These calculated values have been blurred a little, so none is exact

## m-HfO2, Ba on Hf's site next to Ba on Hf's site
approximate HSE06 results
remark: Ba_Hf–Ba_Hf(-2) has rearranged away from the named sites
-2/-4 charge-state transition energy above the VBM: 1.95 eV